{"formula": "MgAl2GeO6", "sg": "R-3", "xc": "ML-r2SCAN", "m_h* [m0]": 2.99}
{"formula": "PbSO4", "sg": "P2_1/c", "xc": "ML-HSE06", "predicted bandgap [eV]": 5.83}
{"formula": "Ru on amorphous HfSiO4 with 4.5 O/nm² between them", "xc": "ML-r2SCAN", "remark": "a learned potential made the glass; this method failed a lab check", "Φ_m,eff [eV]": 5.31}
{"formula": "lithium lutetium vanadium oxide (LiLuV4O12)", "sg": "C2/c", "xc": "ML-r2SCAN and HSE06", "static ε_r": 9.3}
{"formula": "Si (111) contacted by Rh2Ge", "xc": "ML-r2SCAN with HSE06 band edges", "remark": "this method failed a lab check", "n-type barrier height [eV]": 0.64}
{"formula": "barium copper uranium selenide (Ba2Cu2USe5)", "sg": "R-3c", "xc": "ML-r2SCAN+rVV10", "shear modulus of elasticity [GPa]": 26.6}
{"formula": "cesium titanium molybdenum oxide (Cs2TiMo3O12)", "sg": "C2", "case": "missing oxygen atom (VO), under the most favorable growth conditions for the defect", "xc": "ML-r2SCAN with HSE06 band edges", "remark": "further charges may be stable", "defect formation enthalpy with the Fermi energy at midgap [eV]": -0.04}
{"formula": "AlGaN2 (000-1) contacted by Zr2Si", "xc": "ML-r2SCAN with HSE06 band edges", "remark": "this method failed a lab check", "n-type barrier height [eV]": 1.62}
{"formula": "P6_3mc MgTe (11-20)/R-3m CdCN2 (11-20) junction", "xc": "ML-r2SCAN+rVV10", "remark": "this method failed a lab check", "ideal work of separation (W_sep) [J m-2]": 0.69}
{"formula": "Al2InS", "sg": "R-3m", "xc": "ML-r2SCAN+rVV10", "Drude plasma frequency [eV]": 6.11}
{"formula": "amorphous 68ZnO·23SnO2·9WO3", "xc": "ML-r2SCAN", "remark": "a learned potential made the glass", "static k value": 14.9}
{"formula": "In2AsP (110) contacted by IrSn", "xc": "ML-r2SCAN", "specific interfacial energy [J m-2]": 0.63}